Estimated by a model fitted to DFT

A Cd_Ga substitution paired with Mo at a Ga site in wurtzite GaN was studied in surrogate HSE06, where its binding energy (positive if they attract) (Cd_Ga(-1) + Mo_Ga(+3) → Cd_Ga–Mo_Ga(+2)) equals 1.43 eV.

Within estimated HSE06, a vacancy on the O sublattice next to Co at an interstitial site in monoclinic HfO2 in P21/c (remark: shallow levels aren't counted) is found to have a ε(-1/-2) above the valence band maximum of 5.33 eV.

One S atom in place of a host O atom and the Y_In substitutional defect side by side in bixbyite In2O3 was studied in estimated HSE06 (remark: shallow levels aren't counted), where its +4/+2 charge-state transition energy above the VBM equals 0.87 eV.

The P-on-Si substitution directly beside Ge on the Si sublattice in diamond cubic Si in Fd-3m was studied in surrogate HSE06, where its fixed-charge binding energy for Ge_Si(0) + P_Si(+1) → Ge_Si–P_Si(+1) equals -0.01 eV.